# Predictions of a model fitted to DFT for possibly hypothetical materials

CoBi2 in P21/c, Bi and Co on each other's sites, charge: 0 by ML-r2SCAN => ΔE for site exchange of a nearby atom pair 3.6 eV
tetragonal Cd₂SnGeAs₄ in I4̄, Cd_Sn–Sn_Cd double antisite, charge: 0 by ML-r2SCAN => ΔE for site exchange of a nearby atom pair 0.6 eV